ML estimates for materials that may not exist

Within ML-r²SCAN with HSE06 band edges, O vacancy in Ca2ScSbO6 in P21/c (remark: further charges may be stable) is found to have a (+1/0) CTL above the VBM of 2.84 eV.

Within ML-r²SCAN+rVV10 with HSE06 band edges, vanadium-site Fe in V2O5 in No. 11 (remark: further charges may be stable) is found to have a (+1/0) CTL above the VBM of 0.89 eV.

P vacancy in InAlP2 in P-4m2 was studied in ML-DD-RSH-CAM (remark: further charges may be stable), where its (+1/0) CTL above the VBM equals 1.67 eV.

Within ML-r²SCAN+rVV10 with HSE06 band edges, Ge-site Al in GeSe in No. 62 (remark: further charges may be stable) is found to have a (+1/0) CTL above the VBM of 0.58 eV.

Mg-site Al in Ga2MgSiN4 in No. 121 was studied in ML-r²SCAN with HSE06 band edges (remark: further charges may be stable), where its (+1/0) CTL above the VBM equals 4.17 eV.

Within ML-r²SCAN with HSE06 band edges, Nb-site W in NbGaBa2O6 in No. 225 (remark: further charges may be stable) is found to have a (+1/0) CTL above the VBM of 3.82 eV.

Within ML-hybrid DFT (HSE06), antisite Ga on the Se sublattice in GaSbSeS2 in No. 36 (remark: further charges may be stable) is found to have a (+1/0) CTL above the VBM of 1.05 eV.

Vanadium-site Mo in V2O11Te2 in No. 15 was studied in ML-r²SCAN with HSE06 band edges (remark: further charges may be stable), where its (+1/0) CTL above the VBM equals 2.59 eV.

Within ML-hybrid DFT (HSE06), Co on Mg's site in CuMgVO4 in Cmcm (remark: further charges may be stable) is found to have a (+1/0) CTL above the VBM of 0.30 eV.

Within ML-hybrid DFT (HSE06), Cl-site S in AcCl3 in No. 176 (remark: further charges may be stable) is found to have a (+1/0) CTL above the VBM of 1.93 eV.

Within ML-DD-RSH-CAM, the H interstitial in AuAsS4 in No. 2 (remark: further charges may be stable) is found to have a (+1/0) CTL above the VBM of 1.17 eV.

Within ML-r²SCAN with HSE06 band edges, Be-site Ni in BeHgSe2 in No. 122 (remark: further charges may be stable) is found to have a (+1/0) CTL above the VBM of 0.37 eV.

Within ML-r²SCAN with HSE06 band edges, Cl on O's site in Zn2SnO4 in Cmmm (remark: further charges may be stable) is found to have a (+1/0) CTL above the VBM of 2.43 eV.

Within ML-hybrid DFT (HSE06), the H interstitial in BiTe2 in No. 12 (remark: further charges may be stable) is found to have a (+1/0) CTL above the VBM of 0.60 eV.

Within ML-hybrid DFT (HSE06), In on Na's site in Na6Al2In3GaTe12 in I-42m (remark: further charges may be stable) is found to have a (+1/0) CTL above the VBM of 1.06 eV.

Sr-site La in Cu2Sr4O7 in No. 14 was studied in ML-hybrid DFT (HSE06) (remark: further charges may be stable), where its (+1/0) CTL above the VBM equals 1.58 eV.